Estimates, from a fitted model

# ML-estimated rigidity [GPa]; ML-estimated heat conductivity [W/(cm K)]; ML-estimated atomic volume Ω [Å^3]; ML-estimated enthalpy of formation [eV atom⁻¹]; ML-estimated Debye temperature [K]
AlFe$_2$O (P6$_3$/mmc, #194) = 81 0.124 10.7 -1.1 479
KCr$_3$PO$_{12}$ = 14.7 0.0206 14.9 -1.9 305
BrCl5 = 4.10 0.0097 29 -0.14 142
BiP = 22.7 0.077 26 -0.02 184
Ti$_2$AlB (P6$_3$/mmc, #194) = 95 0.328 13.8 -0.59 629
Mn$_2$O = 63 0.099 11.6 -1.2 441
Zn3Al2(SiO4)3 = 88 0.0386 9.5 -2.9 675
Gd$_2$Pt$_2$S (P6$_3$/mmc, #194) = 36.3 0.126 21 -1.4 205
Sr(HO)$_2$ = 19.6 0.081 12.0 -2.0 337
Mn$_7$Al$_2$ = 70 0.101 13.3 -0.19 440
K$_3$NiNCl$_4$O$_3$ = 8.4 0.0103 22 -1.4 212